{"compound": "GdGeO6Sb", "space_group": "P-31c", "method": "ML-r2SCAN", "in-plane electron effective mass m*_ab [m0]": 0.42}
{"compound": "Ba3InLaP4", "space_group": "R3m", "method": "ML-r2SCAN+rVV10 shifted to the HSE06 gap", "n(0)": 2.97}